Formula  Symmetry  Functional  Plasma energy [eV]
Sr3Pd3Sb  Cmcm  ML-r2SCAN meta-GGA  2.46
Nb14IrCu  Cmmm  ML-r2SCAN meta-GGA  5.09